Estimated by a model fitted to DFT

Compound & Theory & Remark & Work of separation [J/m²] \\
\hline
Pm$\bar{3}$m NbRh$_{3}$(100) on a P4$_{2}$/mnm tantalum dioxide (110) substrate & surrogate r2SCAN+rVV10 & - & 2.6 \\
R$\bar{3}$ calcium stannate (01$\bar{1}$2) on a Fm$\bar{3}$m cesium fluoride (110) substrate & surrogate r2SCAN+rVV10 & - & 0.8 \\
C2/m Ta2Te3(20-1) on R-3c Ti2O3(0001) & surrogate r2SCAN+rVV10 & - & 1.1 \\
Pm$\bar{3}$m Ti$_{3}$AlC(111) on a P$\bar{3}$m1 Ag$_{2}$BaS$_{2}$(0001) substrate & surrogate r2SCAN+rVV10 & this method failed a lab check: work of separation & 2 \\
Fm-3m Ni(111) on P-62m Pt2Ge(10-11) & surrogate r2SCAN+rVV10 & - & 3.4 \\
Cmcm chromium monoboride (010) on an I4/mmm bismuth oxyselenide (103) substrate & surrogate r2SCAN+rVV10 & this method failed a lab check: work of separation & 2.4 \\
Im$\bar{3}$m tantalum(110) on a P6$_{2}$22 tantalum digermanide (10$\bar{1}$1) substrate & surrogate r2SCAN+rVV10 & - & 4.1 \\
calcium tungstate (112) (scheelite type)–CuZn(110) interface & surrogate r2SCAN+rVV10 & this method failed a lab check: a work of adhesion's change between two substrates & 0.5 \\
Fm-3m Al(111) on Fm-3m MgSe(100) & surrogate r2SCAN+rVV10 & this method failed a lab check: work of separation & 0.4 \\
Pm$\bar{3}$m YPt$_{3}$(100) on an I4$_{1}$md niobium arsenide (001) substrate & surrogate r2SCAN+rVV10 & - & 4.8 \\
P$\bar{3}$m1 Sb$_{2}$Te(0001) on a P6$_{3}$/mmc magnesium(10$\bar{1}$1) substrate & surrogate r2SCAN+rVV10 & - & 0.9 \\
Fm$\bar{3}$m magnesium stannide (111) on a R$\bar{3}$ sodium bismuthate (0001) substrate & surrogate r2SCAN+rVV10 & - & 2.2 \\
I4/mcm cobalt distannide (101) on a R$\bar{3}$m RbHoSe$_{2}$(10$\bar{1}$4) substrate & surrogate r2SCAN+rVV10 & this method failed a lab check: work of separation & 0.5 \\
P63/mcm Sc5Si3(10-10) on I-42d CuAlS2(101) & surrogate r2SCAN+rVV10 & this method failed a lab check: work of separation & 2.1 \\
Pnma nickel monosilicide (001) on a Pm$\bar{3}$m PrMg(100) substrate & surrogate r2SCAN+rVV10 & - & 3 \\
C2/m Ni$_{3}$Sn$_{4}$(001) on a P6$_{3}$/mmc potassium arsenide (10$\bar{1}$0) substrate & surrogate r2SCAN+rVV10 & this method failed a lab check: work of separation & 0.6 \\
Cmcm SrSn(010) on F-43m ZnSe(110) & surrogate r2SCAN+rVV10 & this method failed a lab check: work of separation & 0.6 \\
Fm$\bar{3}$m erbium arsenide (100) on a Fm$\bar{3}$m aluminum(111) substrate & surrogate r2SCAN+rVV10 & - & 1.1 \\
Pnma strontium hydride (100) on a Cmc2$_{1}$ ZrGeTe$_{4}$(010) substrate & surrogate r2SCAN+rVV10 & - & 0.3 \\
I4/mmm Gd$_{2}$BiO$_{2}$(101) on a Fm$\bar{3}$m nickel disilicide (110) substrate & surrogate r2SCAN+rVV10 & - & 1.1 \\
I$\bar{4}$2m Cu$_{2}$CdGeTe$_{4}$(001) on a P4/nmm lanthanum oxybromide (001) substrate & surrogate r2SCAN+rVV10 & - & 0.3 \\
Fm$\bar{3}$m thorium(111) on a Pnma diniobium carbide (201) substrate & surrogate r2SCAN+rVV10 & - & 3.5 \\
calcium molybdate (112) (scheelite type)–gold(001) interface & surrogate r2SCAN+rVV10 & this method failed a lab check: a work of adhesion's change between two substrates & 0.6 \\
P42/mnm CrO2(101) on Cmcm KCuO2(010) & surrogate r2SCAN+rVV10 & this method failed a lab check: work of separation & 0.7 \\
Pnma platinum silicide (011) on a Pnma zirconium monogermanide (010) substrate & surrogate r2SCAN+rVV10 & - & 2.7 \\
Imma BaAg2(011) on I41/amd Sn(100) & surrogate r2SCAN+rVV10 & - & 1.1 \\
P4$_{2}$/mnm ruthenium dioxide (100) on a Pm$\bar{3}$m TiIr$_{3}$(110) substrate & surrogate r2SCAN+rVV10 & - & 3.4 \\
P6$_{3}$/mmc titanium aluminum carbide 312 (0001) on a R$\bar{3}$c LaCuO$_{3}$(11$\bar{2}$0) substrate & surrogate r2SCAN+rVV10 & - & 7 \\
R$\bar{3}$ La$_{4}$Ti$_{3}$O$_{12}$(0001) on a R$\bar{3}$m strontium orthovanadate (0001) substrate & surrogate r2SCAN+rVV10 & - & 1.9 \\
P6$_{3}$/mmc cadmium(0001) on a Fm$\bar{3}$m dysprosium dihydride (110) substrate & surrogate r2SCAN+rVV10 & - & 1.2 \\
P63/mmc SrIn2P2(0001) on P21/m V2O5(001) & surrogate r2SCAN+rVV10 & - & 1.2 \\
Fm$\bar{3}$m gold(100) on a R$\bar{3}$m copper aluminum oxide (01$\bar{1}$2) substrate & surrogate r2SCAN+rVV10 & this method failed a lab check: work of separation & 1.1 \\